Estimates, from a fitted model

Columns: ML-estimated electron affinity EA [electron-volts]; ML-estimated hardness [GPa]; ML-estimated compression modulus [gigapascals]; ML-estimated formation enthalpy [eV/atom]
CaSr2As2: 1.7 2.58 38.0 -1.28